formula; space group; theory; result
C20H36ClCuN4; I-4m2; ML-r2SCAN+rVV10; me* (∥ ab) 6.3 m_0
Ce2 Hf2 O7; P4bm; ML-r²SCAN; highest magnetic moment on any atom 0.93 Bohr magnetons
C1 La1 Mo2 P1; Cmcm; ML-r²SCAN; reflectivity at 550 nm 49.9 %
K2 Li2 O4 Ti1; C2/m; ML-r2SCAN shifted to the HSE06 gap; η_max of an ideal 0.5 μm thick solar cell (direct transitions only) 0.1 %